Formula & Symmetry & Method & Predicted E$_{gap}$ [eV] \\
\hline
LiScTe$_{2}$ & P6$_{3}$/mmc & ML-DFT (r2SCAN) & 0.84 \\
Pd$_{6}$AgAu & P$\bar{3}$1c & ML-DFT (r2SCAN) & 0.00 \\